ML-r²SCAN predicts that SiO2/HfO2 (amorphous, oxide dipole layer with W/Sr = 75/25) (remark: a learned potential made the glass; this method failed a lab check; the HfO2 is largely crystalline) has a threshold-voltage change (ΔVTH) of -0.499 V.
ML-r²SCAN predicts that SiO2/HfO2 (amorphous, oxide dipole layer with V/Ba = 75/25) (remark: a learned potential made the glass; this method failed a lab check; the HfO2 is largely crystalline) has a threshold-voltage change (ΔVTH) of -0.594 V.
ML-r²SCAN predicts that SiO2/HfO2 (amorphous, oxide dipole layer with Ba/Ti = 50/50) (remark: a learned potential made the glass; this method failed a lab check; the HfO2 is largely crystalline) has a threshold-voltage change (ΔVTH) of -0.776 V.
ML-r²SCAN predicts that SiO2/HfO2 (amorphous, oxide dipole layer with Lu/Te = 75/25) (remark: a learned potential made the glass; this method failed a lab check; the HfO2 is largely crystalline) has a threshold-voltage change (ΔVTH) of -0.321 V.
ML-r²SCAN predicts that amorphous SiO2/HfO2 with an oxide layer of 75% Na and 25% Te (remark: a learned potential made the glass; this method failed a lab check; the HfO2 is largely crystalline) has a threshold-voltage change (ΔVTH) of -1.372 V.
ML-r²SCAN predicts that amorphous SiO2/HfO2 with an oxide layer of 75% Eu and 25% Bi (remark: a learned potential made the glass; this method failed a lab check; the HfO2 is largely crystalline) has a threshold-voltage change (ΔVTH) of -0.556 V.
ML-r²SCAN gives SiO2/HfO2 (amorphous, oxide dipole layer with Ac/Al = 75/25) (remark: a learned potential made the glass; this method failed a lab check; the HfO2 is largely crystalline) a threshold-voltage change (ΔVTH) of -0.480 V.
ML-r²SCAN gives SiO2/HfO2 (amorphous, oxide dipole layer with Sc/Ta = 50/50) (remark: a learned potential made the glass; this method failed a lab check; the HfO2 is largely crystalline) a threshold-voltage change (ΔVTH) of -0.094 V.
ML-r²SCAN predicts that SiO2/HfO2 (amorphous, oxide dipole layer with Sn/Pr = 75/25) (remark: a learned potential made the glass; this method failed a lab check; the HfO2 is largely crystalline) has a threshold-voltage change (ΔVTH) of -0.182 V.
ML-r²SCAN gives SiO2/HfO2 (amorphous, oxide dipole layer with Li/Ti = 50/50) (remark: a learned potential made the glass; this method failed a lab check; the HfO2 is largely crystalline) a threshold-voltage change (ΔVTH) of -0.628 V.
ML-r²SCAN gives SiO2/HfO2 (amorphous, oxide dipole layer with Te/In = 75/25) (remark: a learned potential made the glass; this method failed a lab check; the HfO2 is largely crystalline) a threshold-voltage change (ΔVTH) of -0.676 V.
ML-r²SCAN predicts that SiO2/HfO2 (amorphous, oxide dipole layer with Pr/Lu = 75/25) (remark: a learned potential made the glass; this method failed a lab check; the HfO2 is largely crystalline) has a threshold-voltage change (ΔVTH) of -0.523 V.
ML-r²SCAN predicts that amorphous SiO2/HfO2 with an oxide layer of 50% Ta and 50% Th (remark: a learned potential made the glass; this method failed a lab check; the HfO2 is largely crystalline) has a threshold-voltage change (ΔVTH) of -0.252 V.
ML-r²SCAN gives amorphous SiO2/HfO2 with an oxide layer of 50% P and 50% Sc, at 10.9×10¹⁴ cations/cm² (remark: a learned potential made the glass; this method failed a lab check; the HfO2 is largely crystalline) a threshold-voltage change (ΔVTH) of -0.279 V.
ML-r²SCAN gives SiO2/HfO2 (amorphous, oxide dipole layer with Ho/Ta = 75/25) (remark: a learned potential made the glass; this method failed a lab check; the HfO2 is largely crystalline) a threshold-voltage change (ΔVTH) of -0.235 V.
ML-r²SCAN gives amorphous SiO2/HfO2 with an oxide layer of 50% Ge and 50% Yb (remark: a learned potential made the glass; this method failed a lab check; the HfO2 is largely crystalline) a threshold-voltage change (ΔVTH) of -0.124 V.
ML-r²SCAN gives an amorphous SiO2/HfO2 gate stack with 10.9×10¹⁴ cations/cm² in its 50% Nd–50% Sc oxide dipole layer (remark: a learned potential made the glass; this method failed a lab check; the HfO2 is largely crystalline) a threshold-voltage change (ΔVTH) of -0.381 V.
ML-r²SCAN predicts that SiO2/HfO2 (amorphous, oxide dipole layer with Lu/Ta = 50/50) (remark: a learned potential made the glass; this method failed a lab check; the HfO2 is largely crystalline) has a threshold-voltage change (ΔVTH) of -0.075 V.
ML-r²SCAN gives SiO2/HfO2 (amorphous, oxide dipole layer with In/Y = 75/25) (remark: a learned potential made the glass; this method failed a lab check; the HfO2 is largely crystalline) a threshold-voltage change (ΔVTH) of -0.210 V.
ML-r²SCAN predicts that SiO2/HfO2 (amorphous, oxide dipole layer with Al/Sr = 75/25) (remark: a learned potential made the glass; this method failed a lab check; the HfO2 is largely crystalline) has a threshold-voltage change (ΔVTH) of -0.286 V.
ML-r²SCAN predicts that SiO2/HfO2 (amorphous, oxide dipole layer with Mg/Hg = 75/25) (remark: a learned potential made the glass; this method failed a lab check; the HfO2 is largely crystalline) has a threshold-voltage change (ΔVTH) of -0.622 V.
ML-r²SCAN predicts that SiO2/HfO2 (amorphous, oxide dipole layer with Ti/Ag = 75/25) (remark: a learned potential made the glass; this method failed a lab check; the HfO2 is largely crystalline) has a threshold-voltage change (ΔVTH) of -0.377 V.
ML-r²SCAN predicts that SiO2/HfO2 (amorphous, oxide dipole layer with Lu/Sn = 75/25) (remark: a learned potential made the glass; this method failed a lab check; the HfO2 is largely crystalline) has a threshold-voltage change (ΔVTH) of -0.201 V.
ML-r²SCAN gives SiO2/HfO2 (amorphous, oxide dipole layer with B/Ta = 75/25) (remark: a learned potential made the glass; this method failed a lab check; the HfO2 is largely crystalline) a threshold-voltage change (ΔVTH) of -0.218 V.